According to ML-r2SCAN, Pd5 V1 Zn4 (P31m) has an imaginary part of the interband dielectric function at 2 eV of 19.4.
At the ML-r2SCAN level, ordered Hf<sub>0.25</sub>Zr<sub>0.75</sub>Bi (R3) shows an imaginary part of the interband dielectric function at 2 eV of 20.5.